Surrogate-model predictions

## Pnma ZrPtGe(100) on Fm-3m YSb(100)
ML-estimated r²SCAN+rVV10 results
work of separation: 1.9 J/m2

## film of I4<sub>1</sub>/a calcium molybdate (001) on I-4 CZTS(100)
ML-estimated r²SCAN+rVV10 results
work of separation: 0.47 J/m2

## rock salt-structured zirconium carbide (110) with a chromium(110) overlayer
ML-estimated r²SCAN+rVV10 results
remark: this method has passed no lab check, and failed one on pairs that react
work of separation: 4.49 J/m2

## film of Pmmn Cu<sub>3</sub>Al(100) on P3<sub>1</sub>21 germanium dioxide (10-11)
ML-estimated r²SCAN+rVV10 results
remark: this method failed a lab check: work of separation
work of separation: 1.92 J/m2